Estimates for ideal, clean interfaces

Task: estimate the estimated r2SCAN+rVV10 result for hexagonal niobium gallium carbide (0001) on cubic lead telluride (111) (remark: this method failed a lab check: work of separation).
Answer: work of separation (WoS) 2.6 J/m²

Q: What does estimated r2SCAN+rVV10 give for Fm-3m DyH2(111) on Pm-3m TmIn3(100)?
A: The work of separation (WoS) is 1.52 J/m².

Task: estimate the estimated r2SCAN+rVV10 result for monoclinic tantalum triselenide (10-2) on B3 beryllium telluride (110) (remark: this method failed a lab check: work of separation).
Answer: work of separation (WoS) 0.18 J/m²

Task: estimate the estimated r2SCAN+rVV10 result for cubic zirconium nitride (100) on orthorhombic silver metagermanate (001) (remark: this method failed a lab check: work of separation).
Answer: work of separation (WoS) 2.13 J/m²